Surrogate-model predictions

At the ML-estimated HSE06 level, La_Hf-Na_Hf in monoclinic hafnium dioxide [P2_1/c] shows a binding energy (positive if they attract) (La_Hf(0) + Na_Hf(+1) → La_Hf–Na_Hf(+1)) of 0.8 eV.
According to ML-estimated HSE06, Sn_Ga-Cu_i in α-gallium mononitride has a binding energy (positive if they attract) (between neutral defects) of 0.93 eV.